Estimates, from a fitted model

Table. ML-estimated Hill shear modulus [GPa].
K2CrTi(VO4)3 (P213), 30.5
Sr0.97Ca0.03TiO3, 109
Sm2BaGa2O7, 74
Cd0.98Y0.02O, 47.1
YCa (Pm-3m), 14.5
F2SnO3, 21.3
LaCu4Al8 (I4/mmm), 63
Gd2MgTe2, 25.8
MgSiAsP, 32.2
Hf0.94Fe0.06O2, 96
KBeZn2H7, 14.0
Sm2SrIn2O7, 68
Ag0.46Ge0.54, 25.5
ErB2Te2C, 36.0
Sc2Br0.02O2.98, 88
CoHfCl6, 10.7